Machine-learning estimates, not calculations

With ML-estimated r²SCAN, we obtain for C interstitial migration in monoclinic ZrO<sub>2</sub> in No. 14 (q=+2) a migration barrier of 1.35 eV.

With ML-predicted r²SCAN, we obtain for N interstitial migration in rutile GeO<sub>2</sub> in No. 136 (q=-3) a migration barrier of 1.74 eV.

Calculations on N interstitial migration in wurtzite BeO in No. 186 (q=+1) with ML-estimated r²SCAN yield a migration barrier of 2.18 eV.

Calculations on Si interstitial migration in diamond-cubic C in No. 227 (q=+2) with ML-estimated r²SCAN yield a migration barrier of 2.69 eV.

With estimated r²SCAN, we obtain for V<sub>Zn</sub>-mediated Ti<sub>Zn</sub> diffusion in zinc-blende ZnS in No. 216 (q=-2) a migration barrier of 1.51 eV.

With ML-r²SCAN, we obtain for Au interstitial migration in diamond-cubic Si in No. 227 (q=-1) a migration barrier of 0.51 eV.

With ML-predicted r²SCAN, we obtain for N migration by the interstitial mechanism in LaAlO3 in R-3c (rhombohedral, charge -3) a migration barrier of 1.66 eV.

With ML-estimated r²SCAN, we obtain for V<sub>N</sub>-mediated B<sub>N</sub> diffusion in rock-salt TiN in No. 225 a migration barrier of 4.17 eV.

With surrogate HSE06, we obtain for Na migration by the vacancy mechanism in GaAs in F-43m (zinc-blende, on Ga's site, paired with a vacancy of Ga, charge -5) a migration barrier of 2.16 eV.

Calculations on Sc migration by the interstitial mechanism in Al2O3 in R-3c (corundum, charge +3) with surrogate HSE06 yield a migration barrier of 3.59 eV.

Calculations on V<sub>Ni</sub>-mediated Ba<sub>Ni</sub> diffusion in orthorhombic NiSi in No. 62 with ML-estimated r²SCAN yield a migration barrier of 2.66 eV.

Calculations on V<sub>O</sub>-mediated C<sub>O</sub> diffusion in bixbyite In<sub>2</sub>O<sub>3</sub> in No. 206 (q=0) with ML-estimated r²SCAN yield a migration barrier of 1.92 eV.

With estimated r²SCAN, we obtain for V<sub>Co</sub>-mediated As<sub>Co</sub> diffusion in hcp Co in No. 194 a migration barrier of 0.78 eV.

With estimated r²SCAN, we obtain for Se interstitial migration in fluorite-type CaF<sub>2</sub> in No. 225 (q=-2) a migration barrier of 1.01 eV.

Calculations on Br migration by the interstitial mechanism in WSe2 in P63/mmc (bulk 2H, charge -1) with ML-estimated HSE06 yield a migration barrier of 1.27 eV.

With estimated r²SCAN, we obtain for F migration by the interstitial mechanism in Cu2O in Pn-3m (cuprite, charge +1) a migration barrier of 0.96 eV.

Calculations on Br interstitial migration in garnet Al<sub>5</sub>Y<sub>3</sub>O<sub>12</sub> in No. 230 (q=-1) with estimated r²SCAN yield a migration barrier of 1.06 eV.

With ML-r²SCAN, we obtain for Co interstitial migration in monoclinic HfO<sub>2</sub> in No. 14 (q=+1) a migration barrier of 2.99 eV.

With ML-predicted HSE06, we obtain for V<sub>O</sub>-mediated P<sub>O</sub> diffusion in hexagonal La<sub>2</sub>O<sub>3</sub> in No. 164 (q=-1) a migration barrier of 2.73 eV.

With ML-predicted r²SCAN, we obtain for V<sub>N</sub>-mediated Co<sub>N</sub> diffusion in WC-type TaN in No. 187 a migration barrier of 4.74 eV.

Calculations on Nb interstitial migration in zircon-type ZrSiO<sub>4</sub> in No. 141 (q=+3) with ML-HSE06 yield a migration barrier of 0.6 eV.

Calculations on Co interstitial migration in 4H-SiC in No. 186 (q=+3) with ML-estimated r²SCAN yield a migration barrier of 3.19 eV.

With ML-estimated HSE06, we obtain for Ga interstitial migration in orthorhombic YF<sub>3</sub> in No. 62 (q=-1) a migration barrier of 0.76 eV.

With ML-r²SCAN, we obtain for F interstitial migration in fcc Ag in No. 225 a migration barrier of 0.33 eV.